{"compound": "interface between CaAl2 and H-terminated diamond(111)", "method": "ML-r2SCAN with HSE06 band edges", "remark": "this method failed a lab check", "Schottky barrier to the conduction band [eV]": 3.84}
{"compound": "interface between TaSi2 and N-terminated diamond(111)", "method": "ML-r2SCAN with HSE06 band edges", "remark": "this method failed a lab check", "Schottky barrier to the conduction band [eV]": 1.20}
{"compound": "interface between TiRu and Si(001), with interfacial Ti", "method": "ML-r2SCAN with HSE06 band edges", "remark": "this method failed a lab check", "Schottky barrier to the conduction band [eV]": 0.41}
{"compound": "interface between ScPt3 and Si(001), with interfacial Ag", "method": "ML-r2SCAN with HSE06 band edges", "remark": "this method failed a lab check", "Schottky barrier to the conduction band [eV]": 0.53}
{"compound": "interface between Au3In and Cd2SeTe(001)", "method": "ML-r2SCAN with HSE06 band edges", "remark": "this method failed a lab check", "Schottky barrier to the conduction band [eV]": 0.08}
{"compound": "interface between HfMo2 and 3C-SiC(001)", "method": "ML-r2SCAN with HSE06 band edges", "remark": "this method failed a lab check", "Schottky barrier to the conduction band [eV]": 0.42}
{"compound": "interface between La3In and 4H-SiC(0001)", "method": "ML-r2SCAN with HSE06 band edges", "remark": "this method failed a lab check", "Schottky barrier to the conduction band [eV]": 1.09}
{"compound": "interface between TaS2 and AlGaN2(10-10)", "method": "ML-r2SCAN with HSE06 band edges", "remark": "this method failed a lab check", "Schottky barrier to the conduction band [eV]": 1.89}
{"compound": "interface between HfGe and GaP(110)", "method": "ML-r2SCAN with HSE06 band edges", "remark": "this method failed a lab check", "Schottky barrier to the conduction band [eV]": 1.06}
{"compound": "interface between NiSi2 and diamond(111)", "method": "ML-r2SCAN with HSE06 band edges", "remark": "this method failed a lab check", "Schottky barrier to the conduction band [eV]": 4.38}
{"compound": "interface between Au3In and H-terminated diamond(111)", "method": "ML-r2SCAN with HSE06 band edges", "remark": "this method failed a lab check", "Schottky barrier to the conduction band [eV]": 4.84}
{"compound": "interface between MoNi4 and Ge(111)", "method": "ML-r2SCAN with HSE06 band edges", "remark": "this method failed a lab check", "Schottky barrier to the conduction band [eV]": 0.62}
{"compound": "RuGa on AlGaAs2(001)", "method": "ML-r2SCAN with HSE06 band edges", "remark": "this method failed a lab check", "Schottky barrier to the conduction band [eV]": 1.02}
{"compound": "Hf5Si3 on Si(110), with segregated O", "method": "ML-r2SCAN with HSE06 band edges", "remark": "this method failed a lab check", "Schottky barrier to the conduction band [eV]": 0.40}
{"compound": "interface between TaRh3 and Ga2AsP(110)", "method": "ML-r2SCAN with HSE06 band edges", "remark": "this method failed a lab check", "Schottky barrier to the conduction band [eV]": 1.01}
{"compound": "interface between Ti5Te4 and β-Ga2O3(100)", "method": "ML-r2SCAN with HSE06 band edges", "remark": "this method failed a lab check", "Schottky barrier to the conduction band [eV]": 0.08}
{"compound": "interface between FeSn and Si(110)", "method": "ML-r2SCAN with HSE06 band edges", "remark": "this method failed a lab check", "Schottky barrier to the conduction band [eV]": 0.44}
{"compound": "interface between TiOs and Si(001)", "method": "ML-r2SCAN with HSE06 band edges", "remark": "this method failed a lab check", "Schottky barrier to the conduction band [eV]": 0.33}
{"compound": "interface between TaRu and Ga2AsP(001)", "method": "ML-r2SCAN with HSE06 band edges", "remark": "this method failed a lab check", "Schottky barrier to the conduction band [eV]": 1.03}
{"compound": "Pt on O-terminated diamond(110)", "method": "ML-r2SCAN with HSE06 band edges", "remark": "this method failed a lab check", "Schottky barrier to the conduction band [eV]": 2.82}
{"compound": "interface between TaRu and ZnO(000-1)", "method": "ML-r2SCAN with HSE06 band edges", "remark": "this method failed a lab check", "Schottky barrier to the conduction band [eV]": 0.08}
{"compound": "interface between Ir2Si and CdS(0001)", "method": "ML-r2SCAN with HSE06 band edges", "remark": "this method failed a lab check", "Schottky barrier to the conduction band [eV]": 0.38}
{"compound": "interface between FeB4 and Si(110), with interfacial S", "method": "ML-r2SCAN with HSE06 band edges", "remark": "this method failed a lab check", "Schottky barrier to the conduction band [eV]": 0.26}
{"compound": "interface between RhBi2 and AlN(10-10)", "method": "ML-r2SCAN with HSE06 band edges", "remark": "this method failed a lab check", "Schottky barrier to the conduction band [eV]": 3.03}